Estimates for ideal, clean interfaces

- hexagonal Tl(0001) with a tetragonal WSi2(101) overlayer: surrogate r2SCAN+rVV10 work of separation 1.42 J m-2